Estimates for ideal, clean interfaces

{"compound": "P-3m1 Ta2C(10-10) on P-3m1 PtSe2(0001)", "method": "ML-r2SCAN+rVV10", "work of separation [J/m²]": 2.78}
{"compound": "Cu (111) in contact with Ca-terminated CaTiO3 (010) (orthorhombic perovskite structure)", "method": "ML-r2SCAN+rVV10", "remark": "this method failed a lab check: a work of adhesion's change between two substrates", "work of separation [J/m²]": 0.89}
{"compound": "Ir3Si (001) (I4/mcm)/Nb5B6 (010) (Cmmm)", "method": "ML-r2SCAN+rVV10", "work of separation [J/m²]": 5.69}
{"compound": "P63/mmc Lu(0001) on Pnma SrY2O4(100)", "method": "ML-r2SCAN+rVV10", "remark": "this method failed a lab check: work of separation", "work of separation [J/m²]": 1.75}
{"compound": "R-3m HgIn(01-12) on P-31m SrSb2O6(11-20)", "method": "ML-r2SCAN+rVV10", "remark": "this method failed a lab check: work of separation", "work of separation [J/m²]": 1.16}
{"compound": "YAg (110) (Pm-3m)/MoO3 (100) (Pnma)", "method": "ML-r2SCAN+rVV10", "remark": "this method failed a lab check: work of separation", "work of separation [J/m²]": 3.41}
{"compound": "HfMo2 (110) (Fd-3m)/NdCd (100) (Pm-3m)", "method": "ML-r2SCAN+rVV10", "work of separation [J/m²]": 3.38}
{"compound": "Pm-3m Fe4N(100) on P-6m2 GaSe(0001)", "method": "ML-r2SCAN+rVV10", "remark": "this method failed a lab check: work of separation", "work of separation [J/m²]": 1.34}
{"compound": "TiN (100) (Fm-3m)/KCuO2 (010) (Cmcm)", "method": "ML-r2SCAN+rVV10", "remark": "this method failed a lab check: work of separation", "work of separation [J/m²]": 0.26}
{"compound": "TiN (001) in contact with V-terminated SrVO3 (001) (cubic perovskite structure)", "method": "ML-r2SCAN+rVV10", "remark": "this method has passed no lab check, and failed one on pairs that react", "work of separation [J/m²]": 1.63}
{"compound": "LiF (100) (Fm-3m)/PdSe2 (001) (Pbca)", "method": "ML-r2SCAN+rVV10", "work of separation [J/m²]": 0.26}
{"compound": "AgInTe2 (110) (I-42d)/CsH (110) (Fm-3m)", "method": "ML-r2SCAN+rVV10", "work of separation [J/m²]": 0.92}
{"compound": "Ag2F (10-10) (P-3m1)/BeS (110) (F-43m)", "method": "ML-r2SCAN+rVV10", "remark": "this method failed a lab check: work of separation", "work of separation [J/m²]": 1.09}
{"compound": "R-3m PdCoO2(01-12) on Pnma Pt2Ge3(100)", "method": "ML-r2SCAN+rVV10", "work of separation [J/m²]": 2.11}
{"compound": "MgAu (111) (Pm-3m)/TaAs (103) (I41md)", "method": "ML-r2SCAN+rVV10", "work of separation [J/m²]": 1.56}
{"compound": "Pnma IrSi(010) on Fm-3m Rh(110)", "method": "ML-r2SCAN+rVV10", "work of separation [J/m²]": 4.26}